crystal; space group; case; theory; remark; result
orthorhombic Mg3YAg4; Pca21; -; ML-DFT (r2SCAN); -; estimated band gap 0.0 eV
Zn4Sc6O12Se; I-43m; (100) surface, from the bulk band edges; ML-DFT (r2SCAN); -; ionization potential (IP) 5.8 eV
monoclinic In2HfO5; P21/c; (1 0 -2) facet; ML-DFT (r2SCAN); -; ionization potential (IP) 6.7 eV
W3Cu/ZrO2 interface; -; -; ML-DFT (r2SCAN); a learned potential made the glass; unrelaxed Wad 2.5 J/m2
tetragonal CrSnWO6; P42nm; -; ML-PBEsol+U; without LO-TO splitting; highest phonon wavenumber at q = 0 (without LO–TO splitting) 810 cm-1
orthorhombic Hf6TaNb6Si23; Pca21; -; ML-hybrid DFT (HSE06); -; estimated band gap 0.0 eV
AlSb0.0625As0.9375/In0.9375Ga0.0625As0.5P0.5 heterojunction, strained to InP (001); -; -; ML-HSE06 + SOC; this method failed a lab check; conduction band discontinuity ΔEc (positive if higher in In0.9375Ga0.0625As0.5P0.5) -0.6 eV
rhombohedral Ba5Zn5Ge7; R-3; -; ML-DFT (PBEsol); -; bulk resistivity at room temperature 136 μΩ·cm